Surrogate-model predictions for real and hypothetical materials (not calculations)

Sr₄Sn₃RhF₂₃ in Pm, #6 by ML-r²SCAN => shear modulus G 23.2 GPa
Ga₂CrN₃ in Imm2, #44, magnesium replacing gallium by ML-HSE (remark: further charges may be stable) => (+/0) donor level above the valence band 0.07 eV
Sc₄GeC₂ in Cmcm, #63 by ML-r²SCAN+rVV10 => formation energy per atom -0.74 eV per atom
Dy₄PtO₂ in Cmcm, #63, neutral dysprosium-site vacancy, Dy-rich by ML-r²SCAN+rVV10 => energy of formation 2.15 eV
CuAuS (010) in Cmcm, #63 by ML-r²SCAN+rVV10 => ionization potential 5.33 eV
Cu₄Ga₃Zn in R3, #146 by ML-r²SCAN => formation energy per atom -0.06 eV per atom
Mn₂Ge (101̄0) in P6₃/mmc, #194 by ML-r²SCAN => electron work function 4.45 eV
Na₃Sc₂InS₆ in C222₁, #20, iron replacing indium by ML-HSE (remark: further charges may be stable) => (0/-) acceptor level above the valence band 1.26 eV
In₀.₉₃₇₅Al₀.₀₆₂₅As₀.₈₇₅Sb₀.₁₂₅/AlAs₁₋ₓSbₓ (x = 0.3125), strained to In₀.₇₅Al₀.₂₅As (001) by ML-HSE06 + spin-orbit coupling (remark: this method failed a lab check) => hole barrier from In₀.₉₃₇₅Al₀.₀₆₂₅As₀.₈₇₅Sb₀.₁₂₅ into AlAs₀.₆₈₇₅Sb₀.₃₁₂₅ 0.26 eV
GaAl₂N₃ in Cc, #9, germanium replacing aluminum by ML-HSE (remark: further charges may be stable) => (+/0) donor level above the valence band 4.46 eV
PdSe2O5 in C2/c, Er on Pd's site by ML-HSE (remark: further charges may be stable; 4f levels left out) => (+/0) donor level above the valence band 1.96 eV
Ag in P63/mmc, dilute Bi solute by ML-r²SCAN => dissolution energy from the elemental solute 0.52 eV